NbMoPdC$_{3}$ (No. 160) by ML-r2SCAN -> predicted band gap E$_{g}$ 0.0 eV